Surrogate-model predictions for materials that may not exist

At the ML-HSE06 with spin–orbit coupling level, gallium antimonide/In0.1875Al0.8125As0.5625Sb0.4375 on a (110) In0.8125Al0.1875As substrate (remark: this method failed a lab check) shows a VBM of GaSb relative to In0.1875Al0.8125As0.5625Sb0.4375 of 0.78 eV.

At the ML-HSE06 hybrid DFT level, MgZnGa2Te5 [Pc] shows a high-frequency dielectric constant of 7.49.

According to ML-HSE06 with spin–orbit coupling, Sn0.59375Ru0.40625/germanium on a (001) Si0.25Ge0.75 substrate (remark: this method failed a lab check) has a CBM of Ge relative to Sn0.59375Ru0.40625 of 0.15 eV.

According to ML-r2SCAN+rVV10 with HSE06 band edges, vanadium aluminum carbide (0001) on top of hafnium triselenide (001) (remark: this method failed a lab check) has an electron barrier height of -0.08 eV.

According to ML-HSE06 with spin–orbit coupling, GaAs/MgS0.25Se0.75 on InAs(001) (remark: this method failed a lab check) has a CBM of MgS0.25Se0.75 relative to GaAs of 1.02 eV.

According to ML-HSE06 with spin-orbit coupling, LuTaLi2O4 [Amm2] has an estimated band gap of 2.18 eV.

According to ML-DD-RSH-CAM, sulfur substituting for phosphorus in In3AsP2 [Cc] (remark: further charges may be stable) has a donor level (1+/0) above E_v of 1.10 eV.

According to ML-HSE06+D3, AuSmTe2 [R-3m] (remark: 4f levels left out) has an estimated band gap of 1.21 eV.